NaCaCl3 (space group R-3) by ML-r²SCAN -> K0 25.8 GPa
tetragonal Cs3SiF7 (space group P4/mbm) by ML-r²SCAN -> electron effective mass m* 0.48 m_e
tetragonal Ge4Si3Pd (space group I4/mmm) by ML-r²SCAN -> G 38.4 GPa
cubic Rb2AuH (space group Fm-3m) by ML-DD-r2SCANH with spin-orbit coupling -> predicted E_gap 2.78 eV
R-3m KTbS2(10-14) on Pm-3m BaSnO3(100) by ML-r2SCAN+rVV10 (remark: this method failed a lab check) -> separation work 1.80 J m⁻²
monoclinic YTm4Si2Ni3Sn3(010) surface (space group P21/m) by ML-r²SCAN -> r²SCAN adsorption energy of NH3 -1.24 eV
cubic Ni2PdSb (space group Fm-3m) by ML-r²SCAN -> plasma frequency ωp 6.45 eV
P4/nmm BiOCl(001) on Cmcm DyCl3(021) by ML-r2SCAN+rVV10 (remark: this method failed a lab check) -> separation work 0.21 J m⁻²
crystalline RuZn on a-HfO2, interfacial oxygen 7 nm⁻² by ML-r²SCAN (remark: a learned potential made the glass) -> unrelaxed interfacial separation energy per unit area 2.55 J m⁻²
rhombohedral Al3Ge2Sb3 (space group R3m), V_Al center, under the most favorable growth conditions for the defect by ML-r2SCAN+rVV10 with HSE06 band edges (remark: further charges may be stable) -> formation energy for EF in the middle of the band gap 1.87 eV
PdCoO2/ZnTe(001) Schottky contact by ML-r²SCAN -> interfacial energy γ -1.52 J m⁻²
monoclinic K2SiO3 (space group P21/c) by ML-r²SCAN (remark: without LO-TO splitting) -> ω_max(Γ) 1053 cm-1
amorphous Ba40Hf37Mg16Al7 oxide by ML-r²SCAN (remark: a learned potential made the glass) -> dielectric constant κ (static) 14.5
Ag5Zn (space group C2/m) by ML-r²SCAN -> plasma frequency ωp 8.53 eV
rhombohedral Pb2Se3 (space group R-3m) by ML-r2SCAN+rVV10 -> plasma frequency ωp 3.11 eV
Zr2Cu/β-Ga2O3(100) Schottky contact by ML-r²SCAN -> interfacial energy γ -3.87 J m⁻²
amorphous Ti83B17 oxynitride with 62% N by ML-r2SCAN+rVV10 (remark: a learned potential made the glass) -> Young's modulus of elasticity 158 GPa
hexagonal Sc3IrPd2Al3 (space group P-62m) by ML-r²SCAN -> plasma frequency ωp 3.74 eV
hexagonal CaPt5Ga7 (space group P-6m2) by ML-r²SCAN -> predicted E_gap 0.00 eV
NbGe2 (space group P6/mmm), Ge and Nb on each other's sites, charge: 0 by ML-r²SCAN -> energy cost of swapping two nearby atoms 3.69 eV
tetragonal SrB2C2 (space group I4/mcm) by ML-r²SCAN (remark: without LO-TO splitting) -> ω_max(Γ) 1237 cm-1
cubic K3GeO4 (space group P-43n) by ML-r²SCAN -> K0 37.4 GPa
tetragonal ordered MgSn0.5Ge0.5P2 (space group I-4), Al_Ge center by ML-HSE06 (remark: further charges may be stable) -> acceptor ionization energy (0/-) 0.13 eV
Bi2O2Se(112)/SiGe(110) by ML-r2SCAN+rVV10 with HSE06 band edges -> VBM of Bi2O2Se relative to SiGe -1.35 eV